Estimated by a model fitted to DFT

{"compound": "monoclinic hafnium oxide", "system": "nearest-neighbor F_O–Si_O pair", "method": "ML-hybrid DFT (HSE06)", "binding energy Eb for Fermi level at the host's own trapped hole's level (energy released on pairing) [eV]": -1.1}
{"compound": "diamond-cubic Ge", "space_group": "Fd-3m", "system": "Zn on Ge's site next to interstitial C", "method": "ML-predicted hybrid DFT (HSE06)", "binding energy Eb for Fermi energy at the valence band edge (energy released on pairing) [eV]": 1.38}
{"compound": "monoclinic gallium oxide", "system": "nearest-neighbor Nb_Ga–Beᵢ pair", "method": "estimated hybrid DFT (HSE06)", "binding energy Eb for Nb_Ga• + Beᵢ•• ⇌ (Nb_Ga-Beᵢ)••• (energy released on pairing) [eV]": -0.75}
{"compound": "HfZrO₄ (HZO)", "space_group": "Pc", "system": "nearest-neighbor Al_Hf–Cuᵢ pair, modeled as an ordered alloy", "method": "ML-hybrid DFT (HSE06)", "binding energy Eb for Al_Hf′ + Cuᵢ•• ⇌ (Al_Hf-Cuᵢ)• (energy released on pairing) [eV]": 1.31}